At the ML-DFT (r2SCAN) level, NiPt6Zn in P4/mmm shows a plasma frequency of 5.2 eV. At the ML-DFT (r2SCAN) level, Ho3GeSi4 in P-62c shows a plasma frequency of 3.5 eV.